Surrogate-model predictions

1. P213 PdGa(111) on R3m ZrCl2(0001): estimated r2SCAN+rVV10 (remark: this method failed a lab check: work of separation) work of separation 0.4 J/m²
2. cation-ordered rock-salt Li3NbO4 (100) covered by cubic LaP (100): estimated r2SCAN+rVV10 work of separation 0.6 J/m²